These calculated values have been blurred a little, so none is exact

monoclinic HfO<sub>2</sub>, calcium-lutetium pair (Ca<sub>Hf</sub>–Lu<sub>Hf</sub>); approximate hybrid DFT (HSE06) (remark: the host may rearrange around Ca_Hf–Lu_Hf(+2); the host may rearrange around Ca_Hf–Lu_Hf(+1)); transition level below conduction band (+2/+1) 5.41 eV
monoclinic HfZrO<sub>4</sub> in Pc, no. 7, carbon-hydrogen pair (C<sub>O</sub>–H<sub>i</sub>), ordered alloy phase; approximate hybrid DFT (HSE06); transition level below conduction band (+3/+1) 2.87 eV
α-Al<sub>2</sub>O<sub>3</sub> in R-3c, no. 167, silicon-oxygen pair (Si<sub>Al</sub>–O<sub>i</sub>); approximate hybrid DFT (HSE06); transition level below conduction band (+1/-1) 3.97 eV
zircon-type HfSiO<sub>4</sub>, lanthanum-lanthanum pair (La<sub>Hf</sub>–La<sub>Hf</sub>); approximate hybrid DFT (HSE06); transition level below conduction band (0/-1) 7.06 eV
c-BN, magnesium-vacancy pair (Mg<sub>B</sub>–V<sub>N</sub>); approximate hybrid DFT (HSE06); transition level below conduction band (+2/+1) 5.01 eV
wurtzite AlN, beryllium-beryllium pair (Be<sub>Al</sub>–Be<sub>Al</sub>); approximate hybrid DFT (HSE06); transition level below conduction band (-1/-2) 3.54 eV